formula; functional; remark; work of separation [J/m²]
rhombohedral Cs2O(0001)/hexagonal AcBr3(11-20) junction; ML-r2SCAN+rVV10; this method failed a lab check; 0.18
GaSe(0001) (P6_3/mmc)/monoclinic HfZrO4(102) [ferroelectric hafnia (210)] junction; ML-r2SCAN+rVV10; this method failed a lab check; 0.42
face-centered cubic Rh(100)/monoclinic ZnSiO3(110) junction; ML-r2SCAN+rVV10; this method failed a lab check; 1.45
orthorhombic Cu3Sn(100)/tetragonal Ti2N(210) junction; ML-r2SCAN+rVV10; this method failed a lab check; 2.98
Pmn21 Cu2CdSiS4(010) on P41212 TeO2(110); ML-r2SCAN+rVV10; this method failed a lab check; 0.36
tetragonal BaZrN2(001)/rhombohedral RbHoSe2(11-20) junction, coincidence cell 2; ML-r2SCAN+rVV10; this method failed a lab check; 0.61
body-centered cubic Nb(110)/cubic MnSe(100) junction; ML-r2SCAN+rVV10; this method failed a lab check; 2.18
cubic PrB6(111)/rhombohedral RbLaO2(0001) junction; ML-r2SCAN+rVV10; this method failed a lab check; 0.33
cubic SrS(100)/orthorhombic CaSc2O4(100) junction; ML-r2SCAN+rVV10; this method failed a lab check; 0.77
Fm-3m Au(110) on I4/mmm Li2CN2(101); ML-r2SCAN+rVV10; this method failed a lab check; 0.68
NaCl-type PaN(111)/rhombohedral KLaTe2(10-14) junction; ML-r2SCAN+rVV10; this method failed a lab check; 1.28
orthorhombic BaZnF4(010)/rhombohedral CaCO3(10-14) junction; ML-r2SCAN+rVV10; this method failed a lab check; 0.71
sodalite-type Ca4Al6O13(100)/cubic SrO(100) junction; ML-r2SCAN+rVV10; this method failed a lab check; 1.11
CsCl-type TiTc(100)/rhombohedral RbTbS2(10-14) junction; ML-r2SCAN+rVV10; this method failed a lab check; 1.64
hexagonal ScB2(10-11)/hexagonal Hf5Ge3(10-10) junction; ML-r2SCAN+rVV10; this method failed a lab check; 3.54
monoclinic Sr2Ru3O10(100)/tetragonal Ba3In2O6(001) junction; ML-r2SCAN+rVV10; this method failed a lab check; 1.07
α-Ta(110)/orthorhombic YGe3(010) junction; ML-r2SCAN+rVV10; this method failed a lab check; 4.52
rhombohedral NaInSe2(10-14)/orthorhombic perovskite BaTiO3(010) junction; ML-r2SCAN+rVV10; this method failed a lab check; 0.72
P63/mmc C(0001) on I-42d CdGeAs2(101); ML-r2SCAN+rVV10; this method failed a lab check; 0.23
orthorhombic CaSnO3(100)/orthorhombic Ag2BaSnSe4(100) junction; ML-r2SCAN+rVV10; this method failed a lab check; 0.87
cubic BAs(110)/rhombohedral LaAlO3(01-12) junction; ML-r2SCAN+rVV10; this method failed a lab check; 1.51
orthorhombic TiSi(001)/hexagonal CuScO2(11-20) junction; ML-r2SCAN+rVV10; this method failed a lab check; 1.65
rutile-type IrO2(110)/corundum-type Cr2O3(01-12) junction; ML-r2SCAN+rVV10; this method failed a lab check; 2.10
I4/mmm TaNi2(110) on P4/nmm PrOCl(001); ML-r2SCAN+rVV10; this method failed a lab check; 0.68
orthorhombic CaSnO3(100)/rhombohedral Sb2Te3(0001) junction; ML-r2SCAN+rVV10; this method failed a lab check; 0.34
F-43m CdS(100) on P21/c SrNb2O6(010); ML-r2SCAN+rVV10; this method failed a lab check; 0.75
I4mm BaSrTi2O6(110) [perovskite (100)] on I4/mmm Bi2O2Se(103); ML-r2SCAN+rVV10; this method failed a lab check; 1.34
tetragonal Zr9S2(001)/cubic CoO(100) junction; ML-r2SCAN+rVV10; this method failed a lab check; 3.37
P4/nmm NdSF(001) on P4/mmm SrNb4O6(001); ML-r2SCAN+rVV10; this method failed a lab check; 1.05
tetragonal TaO2(110)/orthorhombic KAs(010) junction; ML-r2SCAN+rVV10; this method failed a lab check; 0.83
tetragonal CuInS2(110)/cubic ZnTe(110) junction; ML-r2SCAN+rVV10; this method failed a lab check; 0.53
TiSi2(021) (Cmcm)/fcc Cu(110) junction, coincidence cell 4; ML-r2SCAN+rVV10; this method failed a lab check; 3.02